Estimates, from a fitted model

CsSnH4NF6's room-temperature ML-estimated refractive index is 1.4.
Thanks — so K3MgPCO7 has an ML-estimated refractive index of 1.53, right?